the junction between β-Ga1.5Al0.5O3 and β-In0.5Al1.5O3 grown on β-Al0.5In0.25Ga1.25O3(−201) was studied in an ML model of a dielectric-dependent hybrid with spin–orbit coupling (remark: this method failed a lab check), where its electron barrier from the first layer into the second equals 0.7 eV.
Within an ML model of a dielectric-dependent hybrid with spin–orbit coupling, β-Al1.25In0.5Ga0.25O3/β-Al1.25Ga0.75O3 on β-Al0.75Ga1.25O3(001) (remark: this method failed a lab check) is found to have an electron barrier from the first layer into the second of 0.8 eV.
Within an ML model of a dielectric-dependent hybrid with spin–orbit coupling, the junction between β-Ga1.5Al0.5O3 and β-Al1.25In0.5Ga0.25O3 grown on β-AlIn0.5Ga0.5O3(−201) (remark: this method failed a lab check) is found to have an electron barrier from the first layer into the second of 0.4 eV.
PbHfO3/SrTiO3 on SrTiO3(001) was studied in an ML model of a dielectric-dependent hybrid with spin–orbit coupling (remark: this method failed a lab check), where its electron barrier from the first layer into the second equals -0.3 eV.
Within an ML model of a dielectric-dependent hybrid with spin–orbit coupling, β-Al1.5Ga0.5O3/β-In0.25Ga1.75O3 on β-Al0.5Ga1.5O3(010) (remark: this method failed a lab check) is found to have an electron barrier from the first layer into the second of -1.8 eV.
Within an ML model of a dielectric-dependent hybrid with spin–orbit coupling, the junction between AgNbO3 and Sr0.5Pb0.5Hf0.75Ge0.25O3 grown on SrTiO3(001) (remark: this method failed a lab check) is found to have an electron barrier from the first layer into the second of 2.0 eV.
Within an ML model of a dielectric-dependent hybrid with spin–orbit coupling, KNbO3/YGaO3 on LaAlO3(001) (remark: this method failed a lab check) is found to have an electron barrier from the first layer into the second of 3.0 eV.
the junction between SrTiO3 and PbTi0.5Sn0.5O3 grown on SrZr0.5Sn0.5O3(001) was studied in an ML model of a dielectric-dependent hybrid with spin–orbit coupling (remark: this method failed a lab check), where its electron barrier from the first layer into the second equals 0.4 eV.